ML estimates.

Calculations on LaY3Au2 [P6/mmm] with ML-r²SCAN+rVV10 yield a rigidity modulus of 23.5 GPa.
Calculations on Zn as a dilute alloying solute in W with ML-r²SCAN yield an enthalpy of solution from the pure element of 1.23 eV.
Calculations on the AlSbO3(010) surface [Pna21] with ML-r²SCAN yield a surface energy γ of 0.75 J/m^2.
With ML-r²SCAN+U+rVV10, we obtain for Co16MoO4(TeO6)4(TeO3)3 [P1] an E_form of -1.27 eV/atom.
Calculations on the Cs2SrPbSb2(100) surface [Ibam] with ML-r²SCAN+rVV10 yield a surface energy γ of 0.30 J/m^2.
With ML-HSE06 + SOC, we obtain for an In0.4375Al0.375Ga0.1875As/In0.6875Ga0.3125As0.5P0.5 heterostructure, coherently strained to (001)-oriented InP (remark: this method failed a lab check) a conduction-band offset (In0.6875Ga0.3125As0.5P0.5 minus In0.4375Al0.375Ga0.1875As) of -0.24 eV.
Calculations on C12H16MoO7P [P-1] with ML-HSE yield a predicted energy band gap of 3.16 eV.
Calculations on Re as a dilute alloying solute in β-Ca with ML-r²SCAN yield an enthalpy of solution from the pure element of 1.88 eV.